Predictions of a model fitted to DFT (not simulated directly):

Crystal	Space group	Theory	Formation energy [eV per atom]
Sc4ZrAl	P3m1	ML-r2SCAN	-0.1
Mg3Zn3CuSnPt2	P4/nmm	ML-r2SCAN	-0.4